Approximate values: calculated results with some random noise added.

Within the approximate r2SCAN+rVV10 with HSE06 band edges approximation, the valence offset (film less substrate) for barium hydride (001) [Pnma] grown on lanthanum oxide (0001) [P-3m1] takes the value about 0.86 eV.
The table lists the approximate r2SCAN+rVV10 with HSE06 band edges valence offset (film less substrate) for Fd-3m C(111) on I41/amd HfSiO4(101) as about 1.40 eV.
[approximate r2SCAN+rVV10 with HSE06 band edges] The valence offset (film less substrate) for arsenic triselenide (010) [P21/c] grown on zinc orthostannate (010) [Imma] [spinel (110)] is 1.45 eV.
Approximate r2SCAN+rVV10 with HSE06 band edges valence offset (film less substrate) for strontium oxide (100) [Fm-3m] grown on barium oxide (100) [Fm-3m]: -0.10 eV.
Note on silver copper sulfide (010) [Cmcm] grown on cadmium sulfide (110) [F-43m]: valence offset (film less substrate) with approximate r2SCAN+rVV10 with HSE06 band edges is 2.5 eV.
For the valence offset (film less substrate) for InGaP2(100) [P-4m2] [zincblende (110)] grown on germanium selenide (001) [Pnma], the approximate r2SCAN+rVV10 with HSE06 band edges value is about 0.12 eV.
The approximate r2SCAN+rVV10 with HSE06 band edges number for the valence offset (film less substrate) of Cmc21 Zn2PN3(100) on Fm-3m HfO2(110) is about 1.10 eV.
Turning to Pnma SrZnO2(101) on P-4m2 InGaSb2(100) [zincblende (110)], the approximate r2SCAN+rVV10 with HSE06 band edges valence offset (film less substrate) amounts to about -1.94 eV.
